compound	symmetry	system	method	surface formation energy [J/m^2]
NRhSb(110) surface	No. 216	-	ML-DFT (r2SCAN)	0.56
Ca4AuSb3	C2/m	(100) surface	ML-DFT (r2SCAN)	0.50
Al₂As₄GeHg(211) surface	No. 121	-	ML-DFT (r2SCAN)	0.71
Li2SrCdCl6	I4/m	(211) surface	ML-r2SCAN+rVV10	0.37
BiSe₃Si(0001) surface	No. 148	-	ML-r2SCAN+rVV10	0.12
H₂KSe₂Sm₂(20-21) surface	No. 194	-	ML-DFT (r2SCAN)	0.60
CaFeNi₂(110) surface	No. 225	-	ML-DFT (r2SCAN)	0.76
AlBBe(20-21) surface	No. 187	-	ML-DFT (r2SCAN)	1.42
Al₂Ca₂Se₅(10-13) surface	No. 164	-	ML-r2SCAN+rVV10	0.45
MnRh₄(231) surface	No. 87	-	ML-DFT (r2SCAN)	2.36
EuGd2BeO5	Pnma	(101) surface	ML-DFT (r2SCAN)	1.15
S₂Se₁₂Si₇(211) surface	No. 82	-	ML-DFT (r2SCAN)	0.19
CoFe₄Ni(20-1) surface	No. 12	-	ML-DFT (r2SCAN)	2.58
InBiS3	P61	(10-10) surface	ML-r2SCAN+rVV10	0.48
Ag₃Hf₂Ti(21-30) surface	No. 194	-	ML-DFT (r2SCAN)	1.61
Gd₂NaO₆Sb(110) surface	No. 205	-	ML-r2SCAN+U	1.27